Surrogate-model predictions

With ML-HSE06, we obtain for the Mn_i–Ti_Hf center in baddeleyite-type HfO2 (remark: shallow levels aren't counted) a (+5/+4) transition level above the valence band of 0.87 eV.